Estimates for ideal, clean interfaces

Ga(010)/V-terminated V₃Si(001) (A15 type) | surrogate r2SCAN+rVV10 (remark: this method has passed no lab check, and failed one on pairs that react) | work of separation W_sep: 3.54 J m⁻²
FeSe₂(010)/Rh₂S₃(010) | surrogate r2SCAN+rVV10 | work of separation W_sep: 1.66 J m⁻²
P3121 IrGe4(10-11) on P63/mmc Cr2AlC(0001) | surrogate r2SCAN+rVV10 | work of separation W_sep: 3.76 J m⁻²
Ni(111)/Cu₂CdGeTe₄(001) | surrogate r2SCAN+rVV10 (remark: this method failed a lab check: work of separation) | work of separation W_sep: 1.93 J m⁻²